A fitted model's guesses (not first-principles results)

[ML-DFT (r2SCAN)] Ca2TiCdSe4 (P2/m): resistivity times mean free path = 170 ×10⁻¹⁶ Ω m²